Values estimated by a neural network (not simulated directly):

formula  space group  case  theory  result
RhCu₂O₂F  C2/m  (31-2)-oriented surface, from the bulk band edges  ML-HSE  electron affinity χ 4.1 eV
CoSb₂S₄  P3m1  -  ML-r2SCAN+rVV10  magnetisation μ0M 0.01 T
LaWSbO6  P21/c  -  ML-r²SCAN  electronic polarisability 17 Å³ per formula unit
Ti3AuSb5  P63/mcm  -  ML-r2SCAN+rVV10  atomisation energy per atom 4.0 eV per atom
Cu₅MnNb₂  Amm2  -  ML-r²SCAN  density 8.7 g/cc
CuHAsO₄  R-3  -  ML-r2SCAN and HSE06  integrated intensity of the strongest infrared absorption band 1587 km/mol
Zr₂SrO₅  Cmcm  -  ML-r2SCAN+SOC  valence-band spin splitting 0.0 meV
NpNa₃Cl₆  R-3  -  ML-r2SCAN+SOC  linear spin-splitting coefficient for holes 0.000 eV Å